Note: every value here is a machine-learned estimate of the named method's result; none was calculated or measured. Some random noise has been added.

For a system consisting of the 1NN complex of a single Nb interstitial with an extra H atom between lattice sites in silicon, the ML-estimated HSE06 pair binding energy (energy of the isolated neutral defects minus that of the neutral pair) is about 1.5 eV.
For reference, the ML-estimated r2SCAN+rVV10 film-substrate work of separation (including relaxation, with the impurity remaining on the surface where it is more stable) for Rh(111) on calcite-type CaCO3(10-14) with 0.85 ML of S trapped beneath the film (remark: this method failed a lab check: a work of adhesion's change between two substrates) is 0.4 J/m².
In this work, the work of separation (relaxed, with the impurity staying on whichever surface gives the lower energy) for the Sn(100)/Ta-ended TaB2(0001) (aluminium diboride structure) stack with a sheet density of 1.0e15 O atoms per cm² between the layers (remark: this method has passed no lab check, and failed one on pairs that react) at the ML-estimated r2SCAN+rVV10 level is 0.40 J/m2.
Our ML-estimated HSE06 estimate of the interstitial trapping energy (energy before capture minus energy after, neutral charge states throughout) for the defect in Si made by adding an extra Fe atom between lattice sites to the vacancy-dopant cluster BV is 4.09 eV.
Note that the ML-estimated r2SCAN interfacial segregation energy for the Zn interstitial at the interface that Si(001) forms with amorphous Ta0.9Nb0.1O2.5 (remark: an idealized interface; a learned potential made the glass) is -0.9 eV.
Evaluating the pair binding strength (energy by which the neutral pair lies below its separate neutral constituents) for the H-on-C substitution in the first coordination shell of Sr occupying one Si site in 3C-SiC with ML-estimated HSE06 gives about 3.00 eV.
For Ga(010) in contact with Nb2O5(111) (B-type pentoxide structure) across an interface containing 6.0 atoms of H per square nanometre (remark: this method failed a lab check: a work of adhesion's change between two substrates), the relaxed adhesion energy (work per area to split the interface, minimized over which surface keeps the impurity) expected from ML-estimated r2SCAN+rVV10 is 0.38 J/m².
